Output of a DFT surrogate for possibly hypothetical materials (not simulated directly):

orthorhombic Ag2CdSiTe2S2 (Fmm2) by ML-DFT-r2SCAN → largest longitudinal e 0.3 C/m²
monoclinic AlScWO6 (P2) by ML-r²SCAN+U and HSE06 → largest longitudinal e 0.9 C/m²